{"compound": "Nb2AlC/F-terminated diamond(001) stack", "method": "ML-r2SCAN", "interfacial energy σ [J/m2]": -2.26}
{"compound": "Ge1 N1 V3(010)", "space_group": "Cmcm", "method": "ML-r2SCAN", "E_vac − EF [eV]": 4.70}